The following values are all machine-learning estimates of the named functional's results, rather than calculations or measurements. Some random noise has been added.

If ML-r2SCAN meta-GGA is used for beryllium at a site normally held by Ge at the junction of C49-TiSi2 (C49) and Ge (110) (remark: an idealized interface), the resulting segregation energy (best interface site versus semiconductor bulk, negative values favour pile-up) is -0.7 eV.
With the ML-r2SCAN meta-GGA functional, the interface segregation energy (referenced to the dopant inside the semiconductor, negative if the best interface site attracts it) for a single fluorine interstitial at the boundary between SiGe (110) and a film of RuO2 (remark: an idealized interface) works out to -1.9 eV.
ML-r2SCAN meta-GGA predicts the interfacial segregation energy for one carbon atom in place of a host Ge atom sitting between the TaRu film and the Ge (001) surface (remark: an idealized interface) to be -1.4 eV.
Method: ML-r2SCAN meta-GGA; property: segregation energy (negative when the best interface site is more stable than a site inside the semiconductor); structure: the amorphous Hf2La2O7/Si (001) interface with an extra silver atom between lattice sites (remark: an idealized interface; a learned potential made the glass); value: -1.89 eV.
With ML-r2SCAN meta-GGA, the segregation energy (dopant energy at the best interface site minus that inside the semiconductor) for a substitutional carbon atom at an interface site in the CuS2/Si (110) stack (remark: an idealized interface) is about -0.3 eV.
Within ML-r2SCAN meta-GGA, the bulk-to-interface segregation energy for an interface between Mo8P5 and Si (111) containing indium at a site normally held by Si (remark: an idealized interface) comes to -1.5 eV.
The ML-r2SCAN meta-GGA number for the energy of segregation (dopant at the optimal interface site minus dopant in the semiconductor) of the YGe/Ge (001) heterointerface hosting interstitial sodium (remark: an idealized interface) is -1.5 eV.
The ML-r2SCAN meta-GGA number for the segregation energy (dopant energy at the best interface site minus that inside the semiconductor) of interstitial gold at the IrGe/Si (111) interface (remark: an idealized interface) is -1.71 eV.
We consider an extra vanadium atom between lattice sites at the interface between amorphous Y2O3 and Si (001) (remark: an idealized interface; a learned potential made the glass), for which the ML-r2SCAN meta-GGA interface segregation energy is -0.31 eV.
The ML-r2SCAN meta-GGA data give the bulk-to-interface transfer energy (dopant energy at the best interface site minus that in the semiconductor) for an extra niobium atom between lattice sites at the interface of TiN on Ge (110) (remark: an idealized interface) as about -3.0 eV.
The table lists the ML-r2SCAN meta-GGA interfacial segregation energy for phosphorus occupying one Ge site at the junction of NiGe (MnP type) and Ge (111) (remark: an idealized interface) as -1.7 eV.
Within the ML-r2SCAN meta-GGA approximation, the segregation energy per dopant atom for the Mo3Ga/Si (110) heterointerface hosting a substitutional nitrogen atom (remark: an idealized interface) takes the value about -2.35 eV.
With the ML-r2SCAN meta-GGA functional, the segregation energy for a single selenium atom replacing Si at an interface site in the Hf4CuSi4 (relaxed from COD 7213544)/Si (110) stack (remark: an idealized interface) works out to about -3.6 eV.
Using ML-r2SCAN meta-GGA, we find that the interfacial dopant segregation energy for beryllium occupying one Si site where NiGe (MnP type) meets SiGe (110) (remark: an idealized interface) is about -0.91 eV.
Going by ML-r2SCAN meta-GGA, the solute segregation energy (energy with the dopant at its preferred interface site less that with it in the semiconductor) for a single tellurium atom replacing Si at an interface site in the Er (hcp)/SiGe (001) stack (remark: an idealized interface) should be -4.3 eV.
[ML-r2SCAN meta-GGA] The dopant segregation energy (best interface site relative to the semiconductor interior, negative if the interface is preferred) for tellurium substituting for Si at the junction of ScGa2 and Si (001) (remark: an idealized interface) is -1.8 eV.
The short answer is that the ML-r2SCAN meta-GGA segregation energy per dopant atom for the manganese interstitial at the junction of ZrMo2 (relaxed from COD 1522745) and Si (111) (remark: an idealized interface) is -2.7 eV.
Evaluating the bulk-to-interface transfer energy (dopant energy at the best interface site minus that in the semiconductor) for one arsenic atom in place of a host Si atom at the interface of Si (110) with an overlayer of MoNi3 (relaxed from COD 1522820) (remark: an idealized interface) with ML-r2SCAN meta-GGA gives -0.53 eV.
